Surrogate-model predictions

* MoS2 in P63/mmc, Ni_int carrying total charge +2, bulk 2H: ML-predicted r2SCAN diffusion barrier 0.99 eV
* Si in Fd-3m, interstitial titanium diffusion, diamond-cubic, charge +2: surrogate r2SCAN migration enthalpy 1.61 eV
* bixbyite Y2O3, Na interstitial carrying total charge +1: estimated r2SCAN activation energy for migration 1.41 eV
* CaF2 in Fm-3m, N migration by the interstitial mechanism, fluorite-type, charge -3: ML-estimated HSE06 hopping barrier for long-range diffusion 1.62 eV
* zinc-blende AlAs, Br(i), q = -1: surrogate r2SCAN kinetic barrier to long-range diffusion 1.1 eV
* Al2O3 in R-3c, Cr atom at an interstitial site in the +2 charge state, corundum: ML-estimated HSE06 energy barrier for diffusion (excluding formation) 3.64 eV
* YOF in R-3m, mobile interstitial Br [-1], rhombohedral: ML-r2SCAN energy barrier for diffusion (excluding formation) 1.26 eV
* AlN in P63mc, migration of interstitial Mn, wurtzite, charge +2: ML-estimated HSE06 hopping barrier for long-range diffusion 1.97 eV